These calculated values have been blurred a little, so none is exact.

If you need the E$_{bind}$ (> 0 is attractive) for $\mathrm{H_{i}}$ (q = -1) + $\mathrm{H_{i}}$ (q = +1) → ($\mathrm{H_{i}}$-$\mathrm{H_{i}}$) (q = 0) for a nearest-neighbor $\mathrm{H_{i}}$–$\mathrm{H_{i}}$ pair in ZrHfO$_4$ (No. 7, ordered alloy), approximate DFT (r2SCAN) gives about 0.22 eV.
The short answer is that the approximate PBE0 E$_{bind}$ (> 0 is attractive) for $\mathrm{Al_{Zr}}$ (q = -1) + $\mathrm{H_{i}}$ (q = +1) → ($\mathrm{Al_{Zr}}$-$\mathrm{H_{i}}$) (q = 0) for a nearest-neighbor $\mathrm{H_{i}}$–$\mathrm{Al_{Zr}}$ pair in ZrHfO$_4$ (No. 7, ordered alloy) is about 0.5 eV.
The entry for a nearest-neighbor $\mathrm{H_{i}}$–$\mathrm{Cl_{Se}}$ pair in 2H-WSe$_2$ records the approximate hybrid DFT (HSE06) E$_{bind}$ (> 0 is attractive) for E$_F$ at midgap as about 0.0 eV.
The predicted E$_{bind}$ (> 0 is attractive) for E$_F$ at midgap for a nearest-neighbor $\mathrm{N_{O}}$–$\mathrm{Ca_{Al}}$ pair in sapphire (Al$_2$O$_3$), using approximate hybrid DFT (HSE06), is -0.73 eV.
With exchange and correlation described by approximate PBE0, the E$_{bind}$ (> 0 is attractive) for $\mathrm{C_{O}}$ (q = -1) + $\mathrm{Fe_{Ga}}$ (q = 0) → ($\mathrm{C_{O}}$-$\mathrm{Fe_{Ga}}$) (q = -1) for a nearest-neighbor $\mathrm{Fe_{Ga}}$–$\mathrm{C_{O}}$ pair in monoclinic Ga$_2$O$_3$ is -0.25 eV.
Within approximate hybrid DFT (HSE06), the E$_{bind}$ (> 0 is attractive) for Fermi level at the host's own trapped hole's level for F on O's site next to a vacancy of Ge in alpha-quartz GeO2 (P3121) (remark: a lower state of F_O–v_Ge(+2) may be missing; F_O–v_Ge can rearrange into a lower defect; v_Ge can rearrange into a lower defect) comes to 3.94 eV.
Property: E$_{bind}$ (> 0 is attractive) for E$_F$ at the VBM; system: a nearest-neighbor $\mathrm{Sb_{Sn}}$–$\mathrm{N_{O}}$ pair in rutile SnO$_2$ (No. 136) (remark: N_O–Sb_Sn(+6) may not be converged; the host may rearrange around N_O–Sb_Sn(+6); N_O(+5) can rearrange into a lower defect; N_O(+5) may not be converged; the host may rearrange around N_O(+5)); approximate hybrid DFT (HSE06) value: -0.7 eV.
For reference, the approximate PBE0 E$_{bind}$ (> 0 is attractive) for $\mathrm{C_{Al}}$ (q = -1) + $\mathrm{Ge_{Al}}$ (q = -1) → ($\mathrm{C_{Al}}$-$\mathrm{Ge_{Al}}$) (q = -2) for a nearest-neighbor $\mathrm{Ge_{Al}}$–$\mathrm{C_{Al}}$ pair in α-Al$_2$O$_3$ (No. 167) (remark: C_Al–Ge_Al(-2) has rearranged away from the named sites; the host may rearrange around C_Al–Ge_Al(-2)) is 1.68 eV.
We report the approximate hybrid DFT (HSE06) E$_{bind}$ (> 0 is attractive) for $\mathrm{V_{Al}}$ (q = -3) + $\mathrm{H_{i}}$ (q = +1) → ($\mathrm{V_{Al}}$-$\mathrm{H_{i}}$) (q = -2) for a nearest-neighbor $\mathrm{H_{i}}$–$\mathrm{V_{Al}}$ pair in theta-Al$_2$O$_3$ (remark: v_Al(-3) may not be converged) as about 2.94 eV.
Our approximate hybrid DFT (HSE06) estimate of the E$_{bind}$ (> 0 is attractive) for $\mathrm{Zr_{Hf}}$ (q = 0) + $\mathrm{V_{Hf}}$ (q = +1) → ($\mathrm{Zr_{Hf}}$-$\mathrm{V_{Hf}}$) (q = +1) for Zr on Hf's site next to a vacancy of Hf in monoclinic HfO2 (P21/c) (remark: the host may rearrange around Zr_Hf–v_Hf(+1); a lower state of Zr_Hf–v_Hf(+1) may be missing; v_Hf(+1) can rearrange into a lower defect; the host may rearrange around v_Hf(+1); a lower state of v_Hf(+1) may be missing) is -0.12 eV.
Checked the approximate PBE0 E$_{bind}$ (> 0 is attractive) for $\mathrm{S_{N}}$ (q = +1) + $\mathrm{H_{i}}$ (q = +1) → ($\mathrm{S_{N}}$-$\mathrm{H_{i}}$) (q = +2) for a nearest-neighbor $\mathrm{H_{i}}$–$\mathrm{S_{N}}$ pair in c-BN (remark: S_N–H_i(+2) is lower with its parts further apart) and got -1.0 eV.
Approximate PBE0 E$_{bind}$ (> 0 is attractive) for $\mathrm{S_{O}}$ (q = +2) + $\mathrm{V_{O}}$ (q = +2) → ($\mathrm{S_{O}}$-$\mathrm{V_{O}}$) (q = +4) for S on O's site next to a vacancy of O in monoclinic HfO2 (P21/c) (remark: a level of S_O–v_O may be missing): about 0.60 eV.
Evaluating the E$_{bind}$ (> 0 is attractive) for $\mathrm{Sn_{Si}}$ (q = 0) + $\mathrm{Fe_{i}}$ (q = +1) → ($\mathrm{Sn_{Si}}$-$\mathrm{Fe_{i}}$) (q = +1) for a nearest-neighbor $\mathrm{Fe_{i}}$–$\mathrm{Sn_{Si}}$ pair in Si with approximate hybrid DFT (HSE06) gives about 0.0 eV.
For the E$_{bind}$ (> 0 is attractive) for $\mathrm{Be_{Al}}$ (q = 0) + $\mathrm{Ti_{Al}}$ (q = +1) → ($\mathrm{Be_{Al}}$-$\mathrm{Ti_{Al}}$) (q = +1) of a nearest-neighbor $\mathrm{Ti_{Al}}$–$\mathrm{Be_{Al}}$ pair in AlN, approximate PBE0 yields about 0.28 eV.
Approximate hybrid DFT (HSE06) | a nearest-neighbor $\mathrm{H_{i}}$–$\mathrm{Sn_{Ga}}$ pair in ZnGaInO$_4$ (No. 10, ordered alloy) | E$_{bind}$ (> 0 is attractive) for E$_F$ at the CBM | -0.1 eV
